Learned estimates of DFT results for possibly hypothetical materials (not first-principles results).

Within ML-r²SCAN+rVV10, a bilayer of FeGa$_2$S$_4$ (remark: this method failed a lab check) is found to have a work of separation of 0.263 J/m².
Within ML-r²SCAN+rVV10, a bilayer of MgPTe$_3$ (remark: this method failed a lab check) is found to have a work of separation of 0.247 J/m².
bilayer YAgP2Se6 was studied in ML-r²SCAN+rVV10 (remark: this method failed a lab check), where its work of separation equals 0.249 J/m².
a bilayer of PtTe was studied in ML-r²SCAN+rVV10 (remark: this method failed a lab check), where its work of separation equals 0.712 J/m².
Within ML-r²SCAN+rVV10, a bilayer of AgI (remark: this method failed a lab check) is found to have a work of separation of 0.240 J/m².
a bilayer of AgAlTe$_2$S$_6$ was studied in ML-r²SCAN+rVV10 (remark: this method failed a lab check), where its work of separation equals 0.344 J/m².
a bilayer of ZrF$_4$ was studied in ML-r²SCAN+rVV10 (remark: this method failed a lab check), where its work of separation equals 0.452 J/m².
Within ML-r²SCAN+rVV10, a bilayer of TaRh$_2$Te$_3$ (remark: this method failed a lab check) is found to have a work of separation of 0.378 J/m².
a bilayer of GeTe was studied in ML-r²SCAN+rVV10 (remark: this method failed a lab check), where its work of separation equals 0.343 J/m².
a bilayer of VPTe$_3$ was studied in ML-r²SCAN+rVV10 (remark: this method failed a lab check), where its work of separation equals 0.308 J/m².
Within ML-r²SCAN+rVV10, a bilayer of TlTeS (remark: this method failed a lab check) is found to have a work of separation of 0.380 J/m².
a bilayer of FeAsO$_3$F was studied in ML-r²SCAN+rVV10 (remark: this method failed a lab check), where its work of separation equals 0.359 J/m².